Provenance: each value below was estimated by a machine-learned model emulating the named method, and none was calculated or measured. Some random noise has been added.

For a defect pair of a substitutional Ti impurity at the Si site and Li at an interstitial site (Ti_Si–Li_i) in orthorhombic Si2N2O (Cmc21, No. 36), we find the ML-HSE binding energy (positive if they attract) (between neutral defects) to be 1.44 eV.
We report the ML-HSE binding energy (positive if they attract) (between neutral defects) for the Br_Si-Ru_i associate in zincblende Si0.5Ge0.5 (an ordered alloy) as 1.9 eV.
Property: trapping energy (energy released when the neutral cluster binds one more neutral interstitial); system: a vacancy whose nearest neighbours include one Sn in diamond-cubic germanium (Fd-3m, cubic) after capturing one Li atom in an interstitial position; ML-HSE value: 1.3 eV.
Our ML-r²SCAN estimate of the best-site segregation energy (interface minus semiconductor interior) for B at an interstitial site at the junction of vanadium nitride (rock salt) and silicon (110) (remark: an idealized interface) is about -3.4 eV.
For a Hf–B defect pair (Hf$_{i}$–B$_{i}$) in quartz-type germania, ML-HSE gives the binding energy (positive if they attract) (between neutral defects) as 0.64 eV.
The ML-r²SCAN number for the impurity-modified work of separation of niobium (110)/lanthanum oxychloride (001) with Cr at 11.9 atoms per nm² between film and substrate (remark: not checked against measurements) is 0.96 J m-2.
As for the N(C)–Pt(i) pair in 4H-CSi, the E_bind (neutral pair from neutral constituents, positive = bound) with ML-HSE comes out at 2.5 eV.
When the Ag interstitial at the silicon (001) face beneath a layer of tantalum trialuminide (relaxed from COD 4312726) (remark: an idealized interface) is treated with ML-r²SCAN, the segregation energy (final minus initial energy as the dopant leaves the semiconductor interior for the best interface site) is -1.3 eV.
Checked the ML-r²SCAN segregation energy (final minus initial energy as the dopant leaves the semiconductor interior for the best interface site) for B at a site normally held by Si at the interface of nickel germanide on SiGe (001) (remark: an idealized interface) and got about 0.23 eV.
The value we adopt for the ML-HSE binding energy (positive if they attract) (between neutral defects) of the Zn–Na complex (ZnGe–NaGe) in zinc blende Si0.5Ge0.5 (F-43m, No. 216, an ordered alloy) is 1.09 eV.
In this work, the binding energy (neutral pair from neutral constituents, energy released on pairing) for Al on Zn's site next to Se on O's site in InGaZnO4 (P2/m, an ordered alloy) at the ML-HSE level is -0.5 eV.
